Machine-learning estimates, not calculations

[estimated HSE06] wurtzite GaN (P63mc), C on Ga's site next to Re on Ga's site: association energy for C_{Ga}^{•} + Re_{Ga}^{•} ⇌ (C_{Ga}-Re_{Ga})^{••} (energy released on pairing) = 0.26 eV
[ML-HSE06] alpha-Al2O3 (R-3c), As on Al's site next to a vacancy of O: association energy for As_{Al}^{×} + V_{O}^{×} ⇌ (As_{Al}-V_{O})^{×} (energy released on pairing) = 1.84 eV